Please note that all values here are machine-learned estimates of the indicated method's results, not actual calculations or measurements. Some random noise has been added.

For the pair binding energy of a complex of one Au atom in an interstitial position and O substituting for Si at nearest-neighbour separation in Si (remark: all defects neutral), estimated HSE06 yields 2.4 eV.
For reference, the estimated HSE06 attachment energy (one extra neutral interstitial joining a neutral cluster, positive if bound) for an extra Nb atom between lattice sites bound to the vacancy-dopant cluster Te4V in Si (Fd-3m) is 0.4 eV.
Within the estimated HSE06 approximation, the pair stabilization energy (energy saved by combining two neutral defects into a neutral complex) for a complex of substitutional Br and one N atom in an interstitial position at nearest-neighbour separation in germanium takes the value 1.9 eV.
Checked the estimated HSE06 defect binding energy (pair and separate parts all uncharged, positive means bound) for the Pt interstitial adjacent to substitutional Ni on the Si site in silicon and got 1.7 eV.
With exchange and correlation described by estimated HSE06, the incremental interstitial binding energy for the complex formed when one Mo atom in an interstitial position joins the vacancy-centred Ga3V cluster in Si (remark: all defects neutral) is 2.16 eV.
The estimated HSE06 value of the trapping energy (energy released when the neutral cluster binds one more neutral interstitial) for a vacant site bordered by two Se in substitutional positions in Ge (Fd-3m) after capturing an interstitial vanadium atom is 2.4 eV.
Next is SiGe (F-43m) containing Ca substituting for Si and C at a site normally held by Si as nearest neighbours, where estimated HSE06 puts the binding energy (neutral pair relative to its separate neutral parts, positive if bound) at 0.1 eV.
For the 1NN complex of Zr on the Si sublattice with a single F atom replacing Si in SiGe, the estimated HSE06 neutral-state binding energy is 1.91 eV.
For reference, the estimated HSE06 neutral complex binding energy for the Br-on-Ge substitution and Bi occupying one Ge site side by side in SiGe (F-43m) is 0.50 eV.
Within estimated HSE06, the incremental binding energy (separate cluster and interstitial minus the combined complex, all neutral) for Ge (Fd-3m) containing one Cr atom in an interstitial position attached to a monovacancy with three Te substituted in its first shell comes to 1.30 eV.
The table lists the estimated HSE06 complex binding energy (sum of the two neutral formation energies minus that of the neutral pair) for the nearest-neighbour configuration of Sb on the Si sublattice and substitutional Bi on the Si site in Si (Fd-3m) as 0.2 eV.
The pair binding strength (energy by which the neutral pair lies below its separate neutral constituents) obtained with estimated HSE06 for Ru occupying one Si site and substitutional Na in adjacent positions in the Si (Fd-3m) lattice is about 1.73 eV.
The entry for the Ru_Si substitutional defect paired with interstitial F at nearest-neighbour distance in SiGe, ordered as zinc blende (the real alloy is random) records the estimated HSE06 neutral complex binding energy as 1.1 eV.
The entry for Mo at an interstitial site bound to a cluster of two Te substituted next to a vacancy in germanium records the estimated HSE06 interstitial trapping energy (energy before capture minus energy after, neutral charge states throughout) as 1.8 eV.
